ML estimates for real and hypothetical materials (not simulated directly)

| formula | symmetry | functional | highest plasma frequency [eV] |
|---|---|---|---|
| TaSnS2 | P63/mmc, #194 | ML-r²SCAN | 5.17 |